Values estimated by a neural network for possibly hypothetical materials (not simulated directly)

We ran ML-r2SCAN on La3Ti2Ga4 [C2/m] and found that its predicted band gap is 0.0 eV.